* KPtP [Pnma]: ML-DFT (r2SCAN) high-frequency relative permittivity 9.6
* perovskite DyGaO3: ML-HSE06, on the structure from r2SCAN HSE06 electronic dielectric constant 4.01
* LaTh2Te6Au [P-1]: ML-hybrid DFT (HSE06) high-frequency relative permittivity 9.8
* CdGa2Te4 [I4/m]: ML-HSE06, on the structure from r2SCAN+rVV10 HSE06 electronic dielectric constant 8.5
* RbPbAs3O9 [P-1]: ML-hybrid DFT (HSE06) high-frequency relative permittivity 2.99
* In3AlSb4 [P-43m]: ML-r2SCAN and r2SCAN+rVV10 high-frequency relative permittivity 13.2
* RbSbO(BiO4) [P212121]: ML-hybrid DFT (HSE06) high-frequency relative permittivity 3.72
* ScBiSO3 [Pnma]: ML-DFT (r2SCAN) high-frequency relative permittivity 5.89
* LiCaSbSiO6 [P21/m]: ML-DFT (r2SCAN) high-frequency relative permittivity 3.11
* Mg2V3O8 [R-3m]: ML-hybrid DFT (HSE06) high-frequency relative permittivity 4.56
* Sr2Li10Ca3P5N15 [C2/c]: ML-hybrid DFT (HSE06) high-frequency relative permittivity 4.08
* Ba2Fe2Ti4S13 [P-1]: ML-r2SCAN+U and HSE06 high-frequency relative permittivity 8.4
* Ga2Te2S [Imm2]: ML-hybrid DFT (HSE06) high-frequency relative permittivity 7.46
* Ba5Cu6Si5Ag4Te20 [P1]: ML-hybrid DFT (HSE06) high-frequency relative permittivity 8.1
* LiNiCr(PO4)2 [Cm]: ML-hybrid DFT (HSE06) high-frequency relative permittivity 3.16
* YOCl [P4/nmm]: ML-hybrid DFT (HSE06) high-frequency relative permittivity 3.74
* Ba2ZrGeO6 [Fm-3m]: ML-DFT (r2SCAN) optical dielectric constant calculated with r2SCAN 4.48
* TaON [P21/c]: ML-hybrid DFT (HSE06) high-frequency relative permittivity 7.24
* Na2Ag4S3 [P21/c]: ML-hybrid DFT (HSE06) high-frequency relative permittivity 6.38
* Cs4NbSbO3 [R3m]: ML-DFT (r2SCAN) optical dielectric constant calculated with r2SCAN 3.90
* K2Na4Ni3H4F8 [Cmc21]: ML-DFT (r2SCAN) high-frequency relative permittivity 2.46
* CdMnCr4Se8 [F-43m]: ML-r2SCAN and HSE06 high-frequency relative permittivity 8.8
* AlGaH3Cl3 [P21]: ML-DFT (r2SCAN) optical dielectric constant calculated with r2SCAN 2.79
* La4Lu2Pt6S19O2 [P-1]: ML-r2SCANh high-frequency relative permittivity 8.3